Machine-learning estimates, not calculations

aluminum arsenide AlAs, (Cl_i–Ta_Al) defect complex
functional: surrogate HSE
binding energy (positive if they attract) (Ta_Al(+2) + Cl_i(+1) → Ta_Al–Cl_i(+3)): -0.39 eV